Estimated by a model fitted to DFT

formula & theory & remark & work of separation [J m⁻²] \\
\hline
I-42d CuGaSe2(103) on I4/mmm Ba2ZnN2(110) & estimated r2SCAN+rVV10 & - & 0.96 \\
YCu$_5$(0001) on a RbNdS$_2$(10-14) substrate & estimated r2SCAN+rVV10 & this method failed a lab check: work of separation & 1 \\
CuInO$_2$(01-12) on a NaLuS$_2$(0001) substrate & estimated r2SCAN+rVV10 & - & 0.5 \\
AlTi$_4$N$_3$(0001) on a Sr$_2$Nb$_2$O$_7$(010) substrate & estimated r2SCAN+rVV10 & this method failed a lab check: work of separation & 2.72 \\
Al(111) on a Co2Si-structured Ni$_2$Si(100) substrate & estimated r2SCAN+rVV10 & this method has passed no lab check, and failed one on pairs that react & 3.12 \\
Sn(101) on a LiGa(110) substrate & estimated r2SCAN+rVV10 & - & 1.26 \\
Ru(10-10) on a ScPd$_3$(110) substrate & estimated r2SCAN+rVV10 & - & 3.89 \\
R-3m Y2C(0001) on Im-3m Cs(110) & estimated r2SCAN+rVV10 & - & 0.5 \\
CuSe$_2$(001) on a Gd$_2$BiO$_2$(001) substrate & estimated r2SCAN+rVV10 & - & 3.11 \\
Pm-3n Nb3Sn(110) on R-3m Ti5Al2C3(0001) & estimated r2SCAN+rVV10 & - & 4.07 \\
I4/m Ta4N5(100) on Fm-3m Al(100) & estimated r2SCAN+rVV10 & - & 1.91 \\
Mo(100) on a Hf$_3$Si$_2$(100) substrate & estimated r2SCAN+rVV10 & - & 4.82 \\
MnF$_2$(110) on a TbAsO$_4$(100) substrate & estimated r2SCAN+rVV10 & - & 0.86 \\
TaMoN(001) on a MgPd(110) substrate & estimated r2SCAN+rVV10 & - & 1.94 \\
Ir(111) on a C40-structured NbSi$_2$(0001) substrate & estimated r2SCAN+rVV10 & this method has passed no lab check, and failed one on pairs that react & 4.84 \\
YB$_6$(110) on a MnTiO$_3$(01-12) substrate & estimated r2SCAN+rVV10 & this method failed a lab check: work of separation & 2.08 \\
MgAg(100) on an Ag$_2$SiO$_3$(001) substrate & estimated r2SCAN+rVV10 & this method failed a lab check: work of separation & 2.63 \\
Cu$_3$Al(100) on a TiSi(110) substrate & estimated r2SCAN+rVV10 & - & 2.55 \\
CuAu(110) on an AlB2-type YSi$_2$(10-11) substrate & estimated r2SCAN+rVV10 & - & 2.46 \\
Fd-3m LiZn(111) on I4/m Ti5Te4(110) & estimated r2SCAN+rVV10 & - & 0.86 \\
MgSc$_2$S$_4$(100) on a tetragonal HfO$_2$(001) substrate & estimated r2SCAN+rVV10 & - & 1.06 \\
Mg$_3$Sb$_2$(0001) on a Nd$_2$O$_2$Se(01-11) substrate & estimated r2SCAN+rVV10 & - & 0.79 \\
Nb$_3$Al$_2$C(110) on a Mo$_3$Ge(110) substrate & estimated r2SCAN+rVV10 & - & 5.1 \\
In(110) on a ScTaO$_4$(010) substrate & estimated r2SCAN+rVV10 & this method failed a lab check: work of separation & 0.46 \\
P63/mcm Hf5Ge3(10-10) on Pa-3 CuS2(100) & estimated r2SCAN+rVV10 & - & 4.07 \\
CoPt(001) on a BaMg$_2$As$_2$(0001) substrate & estimated r2SCAN+rVV10 & this method failed a lab check: work of separation & 2.27 \\
Fd-3m ScNi2(111) on Fm-3m YP(100) & estimated r2SCAN+rVV10 & - & 2.44 \\
Na(110) on a Ti$_2$Se(010) substrate & estimated r2SCAN+rVV10 & - & 1.04 \\
Nb$_2$B$_3$(111) on a CrO$_2$(100) substrate & estimated r2SCAN+rVV10 & - & 2.51 \\
Fd-3m LuIr2(100) on Fd-3m YNi2(100) & estimated r2SCAN+rVV10 & - & 5.23 \\
SmRh(100) on a Ca(100) substrate & estimated r2SCAN+rVV10 & - & 2.47 \\
Fm-3m HfN(100) on P4/mmm MnGa(001) & estimated r2SCAN+rVV10 & - & 2.62 \\